{"formula": "Ag1 Ga1 Hg2 S4", "sg": "I-42m, tetragonal", "case": "mercury-site samarium", "xc": "ML-r²SCAN with HSE06 band edges", "remark": "further charges may be stable; 4f levels left out", "transition level above valence band (+1/0) [eV]": 1.17}
{"formula": "Cl8 Cs1 H2 W1", "sg": "P-1, triclinic", "xc": "ML-HSE", "electronic permittivity": 3.16}
{"formula": "Bi1 Ir1 La3 O1 (001)", "sg": "P21/m, monoclinic", "xc": "ML-r²SCAN+rVV10", "work function [eV]": 2.75}
{"formula": "Ca1 La1 Pd1", "sg": "F-43m, cubic", "case": "Ca_La–La_Ca double antisite, charge: 0", "xc": "ML-r²SCAN", "energy to exchange two nearby atoms [eV]": -0.24}